Calculated results with some random noise added

{"formula": "ZnTe", "sg": "F-43m", "case": "Cl on Te's site next to a vacancy of Zn", "xc": "approximate hybrid DFT (HSE06)", "binding energy (positive if they attract) (Cl_Te(+1) + v_Zn(-1) → Cl_Te–v_Zn(0)) [eV]": 1.38}
{"formula": "monoclinic ZrO2", "sg": "P21/c", "case": "F on O's site next to N on O's site", "xc": "approximate hybrid DFT (HSE06)", "remark": "F_O–N_O(+6) may not be converged", "binding energy (positive if they attract) (F_O(+1) + N_O(+5) → F_O–N_O(+6)) [eV]": -0.57}
{"formula": "hexagonal GaN", "case": "(Be_Ga + H_i) complex", "xc": "approximate hybrid DFT (HSE06)", "binding energy (positive if they attract) (Fermi level at the valence band's top) [eV]": 1.58}
{"formula": "periclase (MgO)", "case": "(V_Mg + H_i) complex", "xc": "approximate hybrid DFT (HSE06)", "binding energy (positive if they attract) (Fermi level at the conduction band's bottom) [eV]": -0.4}
{"formula": "wurtzite AlN", "sg": "P63mc", "case": "Ge on Al's site next to Si on Al's site", "xc": "approximate hybrid DFT (HSE06)", "binding energy (positive if they attract) (between neutral defects) [eV]": 1.97}
{"formula": "diamond cubic Si", "sg": "Fd-3m", "case": "Ge on Si's site next to Sb on Si's site", "xc": "approximate hybrid DFT (HSE06)", "binding energy (positive if they attract) (Fermi level at the valence band's top) [eV]": 0.31}
{"formula": "InGaZnO4", "sg": "P2/m, No. 10", "case": "(Hf_In + V_Zn) complex, compositionally ordered alloy", "xc": "approximate hybrid DFT (HSE06)", "binding energy (positive if they attract) (Hf_In(+1) + v_Zn(-2) → Hf_In–v_Zn(-1)) [eV]": 0.34}
{"formula": "sphalerite ZnSe", "case": "(V_Zn + V_Zn) complex", "xc": "approximate hybrid DFT (HSE06)", "remark": "v_Zn–v_Zn(0) can rearrange into a lower defect; the host may rearrange around v_Zn–v_Zn(0); v_Zn–v_Zn can rearrange into a lower defect; the host may rearrange around v_Zn(+1)", "binding energy (positive if they attract) (Fermi level at the valence band's top) [eV]": 1.35}
{"formula": "alpha-quartz GeO2", "sg": "P3_121, No. 152", "case": "(Al_Ge + Si_Ge) complex", "xc": "approximate hybrid DFT (HSE06)", "binding energy (positive if they attract) (Fermi level at the host's own trapped hole's level) [eV]": -0.06}
{"formula": "α-quartz SiO2", "case": "(Ga_Si + N_O) complex", "xc": "approximate hybrid DFT (HSE06)", "binding energy (positive if they attract) (Fermi level at mid-gap) [eV]": -0.3}